Surrogate-model predictions

crystal  method  remark  separation work [J m⁻²]
bcc W(110)/AlGaN2(100) [wurtzite (11-20)]  ML-r2SCAN+rVV10  this method failed a lab check: work of separation  3.01
Y2Ti2O7(100)/ferroelectric orthorhombic ZrO2(100)  ML-r2SCAN+rVV10  -  2.16
Si(100)/Ba3As2O8(01-12)  ML-r2SCAN+rVV10  -  1.12
Cmcm HfGe2(010) on Pm-3m ThRh3(110)  ML-r2SCAN+rVV10  -  4.17